Estimates, from a fitted model

# ML-estimated highest phonon frequency [meV]; ML-estimated modulus of compression [gigapascals]; ML-estimated formation energy [eV/atom]
K₂NiCl₄ = 41.4 17.6 -1.73
TbN₄ = 271 81 -0.31
LiAl(SeO₄)₂ = 125 50.1 -1.56
Al2HgTe4 = 41.7 33.0 -0.50
Na2Tl4Te2PtO10 = 84.3 64 -1.16
Ca₁.₉₄Zn₀.₀₆O = 45.3 49.3 -2.15
K₁₀O₁₃Si₄ = 117 46.4 -2.60
Na₂Zr₃La₂O₁₀ = 95.4 124 -3.47